Surrogate-model predictions

formula & space group & case & functional & result \\
\hline
bixbyite Y2O3 & - & Mg on Y's site next to Zn on Y's site & ML-HSE06 & binding energy associated with Mg_Y(0) + Zn_Y(+1) → Mg_Y–Zn_Y(+1) 1 eV \\
Si & Fd-3m & +3 state of Lu interstitial, diamond-cubic & ML-HSE06 & migration barrier 1.51 eV \\